- C₁₄H₁₁N₃O₂W (P1̄, #2): ML-r²SCAN+rVV10 effective mass (holes) 11 m₀
- Rb₂Ca₂BiSbAu₂ (Fm3̄m, #225): ML-r²SCAN+rVV10 effective mass (holes) 0.4 m₀
- BaSr(CN₂)Br₂ (C2/c, #15): ML-r2SCAN effective mass (holes) 6 m₀
- C₁₆H₁₆BrYO (P2, #3): ML-r²SCAN+rVV10 effective mass (holes) 7 m₀